Estimates from a network trained on simulations for materials that may not exist (not calculations):

ML-r2SCAN+rVV10 gives Bi₄Hf₅Se [R3̄m] an estimated energy band gap of 0.0 eV. ML-r2SCAN+rVV10 gives a neutral Sc vacancy in LiScTe2 [P-1] (Sc-rich) a defect formation energy of 5.5 eV. ML-r²SCAN gives YCl₃ [P6₃/m] (for T = 300 K) an isotopically pure lattice thermal conductivity of 2.4 W/m-K. ML-r2SCAN+rVV10 with HSE06 band edges gives a film of monoclinic Pt₆Si₅(001) on rhombohedral MgCN₂(011̄2), coincidence cell 2 (remark: this method failed a lab check) a φ_Bn of 2.4 eV. ML-r2SCAN+rVV10 gives RhInSb2 [P21/c] an estimated energy band gap of 0.0 eV. ML-r²SCAN gives Ti₁₂LaAcBa₉O₃₆ [P4/mmm] (remark: without LO-TO splitting) a highest-frequency Γ mode without LO–TO splitting of 802 cm^-1. ML-r2SCAN+rVV10 predicts that NbLi₃S₄ [P4̄3m] (for T = 300 K) has an isotopically pure lattice thermal conductivity of 2.2 W/m-K. ML-r2SCAN and r2SCAN+rVV10 gives OsSbS [Fdd2] an electronic part of the relative permittivity (ε_el) of 17. ML-r2SCAN with HSE06 band edges predicts that Pt7Cu on Si(001) (remark: this method failed a lab check) has a φ_Bn of 0.6 eV. ML-r²SCAN gives CuCa₄N₃ [P2₁/c] a formation energy from the elements of -0.8 eV atom⁻¹. ML-r²SCAN gives ZrNa₆O₅ [I4mm] a formation energy from the elements of -2.1 eV atom⁻¹. ML-r2SCAN+rVV10 predicts that a Zr(0001) contact to 1L-PtS₂ has an unrelaxed W_sep of 5.2 J/m². ML-HSE06 with spin–orbit coupling predicts that an AlAs₁₋ₓPₓ (x = 0.125)/In₀.₄₃₇₅Al₀.₅Ga₀.₀₆₂₅P heterostructure on a (110) Ge substrate (remark: this method failed a lab check) has a valence band step from In₀.₄₃₇₅Al₀.₅Ga₀.₀₆₂₅P to AlAs₀.₈₇₅P₀.₁₂₅ of 0.2 eV. ML-r²SCAN gives (MgO)₀.₈₅₆(SiO₂)₀.₁₁₃(Ta₂O₅)₀.₀₃₁ glass (remark: a learned potential made the glass) a ΔE_f of -2.9 eV atom⁻¹. ML-r²SCAN predicts that YNi3Bi3Ru3O19 [Pmm2] has an estimated energy band gap of 0.0 eV. ML-r²SCAN gives Zn₁₁Al₃Mg₃Y₅ (101̄0) [P6₃/mmc] a WF of 3.6 eV. ML-HSE06 with spin–orbit coupling gives an In₀.₅Ga₀.₅As₀.₉₃₇₅Sb₀.₀₆₂₅/In₀.₂₅Al₀.₂₅Ga₀.₅As heterostructure on a (110) InAs substrate (remark: this method failed a lab check) a valence band step from In₀.₂₅Al₀.₂₅Ga₀.₅As to In₀.₅Ga₀.₅As₀.₉₃₇₅Sb₀.₀₆₂₅ of 0.1 eV. ML-r2SCAN+rVV10 gives C₇H₇I [C2/m] an effective hole mass of 4 m₀. ML-r2SCAN+rVV10 predicts that Co₅Ga₃₀K₃Cs₂ [P4/mmm] has a bulk modulus of 41 GPa. ML-r2SCAN+rVV10 with HSE06 band edges predicts that a film of tetragonal CuAl₂(101) on cubic CaO(100) (remark: this method failed a lab check) has a φ_Bn of 1.6 eV. ML-r²SCAN gives RhMnGe [Ima2] a plasma energy of 2.6 eV. ML-r2SCAN+U gives NaSrTlO4 [P21/m] an electron effective mass of 0.6 m₀. ML-r2SCAN+rVV10 with HSE06 band edges gives a Tl(101̄0) contact to 1L-MoSSe (Se side down) (remark: this method failed a lab check) a φ_Bn of 0.5 eV. ML-HSE06 gives FeC [P3̄m1] an estimated energy band gap of 0.0 eV. ML-r²SCAN predicts that In₂IrNd (001) [Cmcm] has a surface energy of 1.2 J/m². an ML model of a dielectric-dependent hybrid with spin–orbit coupling predicts that a β-(AlₓGa₁₋ₓ)₂O₃ (x = 0.75)/β-Ga₂O₃ heterostructure on a (2̄01) β-Ga₂O₃ substrate (remark: this method failed a lab check) has a valence band step from β-Ga₂O₃ to β-Al₁.₅Ga₀.₅O₃ of -0.3 eV. ML-r2SCAN+rVV10 gives Si₇₆N₅H₁₉ glass (at.%, mass density 2.251 g cm⁻³) (remark: a learned potential made the glass) an energy of formation of 0.1 eV atom⁻¹. ML-r²SCAN gives CsCoSiIrPd [P1] a modulus of rigidity of 20 GPa. ML-r²SCAN predicts that crystalline Ir₃Ru on top of a-HfSiO₄ (remark: a learned potential made the glass; this method failed a lab check) has an effective work function of the metal on the dielectric of 5.3 eV. ML-HSE06 predicts that UTlO₃F [P2₁/m] has an estimated energy band gap of 3.5 eV. ML-r²SCAN predicts that Sn₃CuNi₁₆SiPTeSe [Imm2] has a formation energy from the elements of -0.2 eV atom⁻¹. ML-r2SCAN+rVV10 gives a neutral gadolinium vacancy defect (Vac_Gd) in GdKPoTe [R3̄m] (gadolinium chemical potential at its upper limit) a defect formation energy of 5.9 eV.